Machine-learning estimates, not calculations

| Crystal | Symmetry | System | Theory | Result |
|---|---|---|---|---|
| rutile GeO2 | - | Ti substituting for Ge directly beside Br substituting for O | ML-HSE06 | binding energy (positive if they attract) (between neutral defects) 0.03 eV |
| zinc-blende GaAs | - | interstitial Co next to interstitial N | ML-HSE06 | complex binding energy for total charge +1 0.48 eV |
| fluorite CaF2 | - | Zr on Ca's site next to interstitial O | estimated HSE06 | binding energy of the pair in charge state 0 2.8 eV |
| C | Fd-3m | substitutional Be on the C site paired with an interstitial Cr atom at nearest-neighbour distance | ML-estimated HSE06 | pair binding energy (Be_C(0) + Cr_i(+2) → Be_C–Cr_i(+2)) 4.22 eV |
| c-BN | - | 1NN complex of Ta occupying one B site with the Ni interstitial | estimated HSE06 | fixed-charge binding energy (q = -2) 2.46 eV |
| zinc-blende SiGe | - | Cu_Ge-P_Si complex, an ordered alloy | estimated HSE06 | binding energy for all-neutral constituents 1.83 eV |
| diamond-cubic Ge | Fd-3m | complex of boron at a germanium site and a Zn_Ge substitution | estimated HSE06 | binding energy of the neutral pair -0.6 eV |
| α-quartz SiO2 | - | Ge_Si substitution paired with interstitial Cu | ML-estimated HSE06 | equilibrium binding energy at the valence band's top 0.04 eV |
| rock-salt MgO | - | Zr atom occupying a Mg site beside Zn substituting for Mg | ML-estimated HSE06 | pair binding energy at total charge -1 0.53 eV |
| wurtzite GaN | - | extra, interstitial fluorine atom beside carbon at a nitrogen site | surrogate HSE06 | pair binding energy at total charge +4 3.24 eV |
| zircon, ZrSiO4 | - | Ga occupying one O site in the first coordination shell of F substituting for O | ML-estimated HSE06 | binding energy (attraction positive) for F_O(+1) + Ga_O(+1) → F_O–Ga_O(+2) 0.21 eV |
| α-Al2O3 | R-3c | C_O-F_i complex | ML-estimated HSE06 | Fermi-level-dependent binding energy at mid-gap 0.93 eV |
| 4H-SiC | - | Ga atom occupying a Si site next to Sb in place of one C atom | estimated HSE06 | neutral binding energy 3.47 eV |
| monoclinic HfO2 | - | 1NN complex of Sc on the Hf sublattice with the Si_Hf substitutional defect | ML-estimated HSE06 | complex binding energy for total charge -3 -0.19 eV |
| bixbyite In2O3 | Ia-3 | complex of hafnium at an indium site and an extra, interstitial beryllium atom | ML-predicted HSE06 | binding energy (positive if they attract) (Fermi level at the host's own trapped hole's level) -0.73 eV |
| litharge-type SnO | - | nearest-neighbor pair of zinc on the tin site and a potassium atom occupying a tin site | ML-predicted HSE06 | complex binding energy, K_Sn(-1) + Zn_Sn(0) + h⁺ → K_Sn–Zn_Sn(0) 0.41 eV |